# Learned estimates of DFT results for real and hypothetical materials

[ML-r2SCAN+rVV10] bilayer SrCl2O4 (remark: this method failed a lab check): interfacial work of separation = 0.32 J m⁻²
[ML-r2SCAN+U] CoF2 (space group Pbcn, #60): elastic shear modulus = 36 GPa
[ML-r2SCAN+rVV10] Bi3Gd8Te4Se (space group R-3m, #166): predicted band gap = 0.0 eV
[ML-r²SCAN] OsCoRe3 (space group Ama2, #40): bulk modulus B0 = 357 GPa
[ML-r2SCAN+rVV10] Hf2YCsS6 (space group P2/c, #13): predicted band gap = 2.1 eV
[ML-r2SCAN+rVV10] C15H12N4O (space group P-1): ΔEf = 0.0 eV atom⁻¹
[an ML model of a dielectric-dependent hybrid+SOC] PbHf0.75Ti0.25O3/Ba0.5Sr0.5HfO3 interface, pseudomorphic on BiSc0.75In0.25O3(001) (remark: this method failed a lab check): conduction band offset Ec(Ba0.5Sr0.5HfO3) − Ec(PbHf0.75Ti0.25O3) = 1.5 eV
[ML-r²SCAN] (0 1 0)-oriented CdLaPO surface (space group Cmm2, #35), from the bulk band edges: ionization energy = 4.7 eV
[ML-r2SCAN+rVV10] (0 1 0)-oriented SnCdSr2Te4 surface (space group Pmn21, #31): ionization energy = 4.9 eV
[ML-r2SCAN+rVV10] amorphous Hf59Sr26Ta15 oxide (remark: a learned potential made the glass): Young's modulus E = 105 GPa
[ML-r2SCAN with HSE06 band edges] RhSn/4H-SiC(000-1) contact (remark: this method failed a lab check): n-type SBH = 1.3 eV
[ML-HSE06+SOC] Si0.75Ge0.15625Sn0.09375/SiSn (Sn fraction 0.03125) interface, pseudomorphic on GaAs(110) (remark: this method failed a lab check): valence band offset Ev(Si0.75Ge0.15625Sn0.09375) − Ev(Si0.96875Sn0.03125) = 0.1 eV
[ML-r2SCAN with HSE06 band edges] PbSrF6 (space group R-3, #148), F_i (remark: further charges may be stable): (0/-1) acceptor level above the valence band = 2.5 eV
[ML-r2SCAN on a learned potential's paths] Ni3Mn (space group Pm-3m, #221), interstitial Ni diffusion, path: the easiest: Em = 0.3 eV
[ML-r2SCAN+rVV10] hexagonal La(0001) on wurtzite-stannite Cu2CdSiSe4(010) (remark: this method failed a lab check): separation work = 2.0 J m⁻²
[ML-r2SCAN with HSE06 band edges] Ho/ZnO(10-10) contact (remark: this method failed a lab check; 4f levels left out): n-type SBH = -0.1 eV
[an ML model of a learned potential] amorphous silicon scandium yttrium oxide (Si0.5Sc0.35Y0.15O1.75): mass density = 3.2 g/cm^3
[ML-r2SCAN+rVV10] LaKTe4 (space group P4/nbm, #125) (remark: without LO-TO splitting): highest-frequency Γ mode without LO–TO splitting = 182 cm-1
[ML-r2SCAN+rVV10] amorphous Te-Sb-Ge (34 at.% Sb and 7 at.% Ge, balance Te) (remark: a learned potential made the glass): Young's modulus E = 21 GPa
[ML-r2SCAN+rVV10 with HSE06 band edges] ZrYBaRb3Sb4 (space group P1, #1), O_Sb, under the most favorable growth conditions for the defect (remark: further charges may be stable): E_form (EF at midgap) = 1.7 eV
[ML-r²SCAN] Co2Pa4C (space group Fd-3m, #227): predicted band gap = 0.0 eV
[ML-r²SCAN] Pd3Ca2Si (space group R-3m, #166): electrical resistivity at 300 K = 13 micro-ohm cm
[ML-r²SCAN] C2H6N3O4PS (space group Cc, #9): clamped-ion dielectric permittivity ε(∞) = 2.7
[ML-r2SCAN with HSE06 band edges] LaIr2/Si(100) contact, with interfacial P (remark: this method failed a lab check): n-type SBH = 0.4 eV